Properties predicted by machine learning for materials that may not exist (not simulated directly).

With ML-r2SCAN+rVV10, we obtain for non-crystalline Y–Nb–Ta–O (14 at.% Y, 9.4 at.% Nb, 9.1 at.% Ta and 67.4 at.% O) (remark: a learned potential made the glass) a volumetric mass density of 6.01 g/cc.